Learned estimates of DFT results for real and hypothetical materials

With ML-r2SCAN+rVV10 with HSE06 band edges, we obtain for a film of ZrO2(100) (P42/nmc) on BaSrTi2O6(100) (I4mm) [perovskite (110)] a valence band offset (ZrO2 relative to BaSrTi2O6) of -0.39 eV.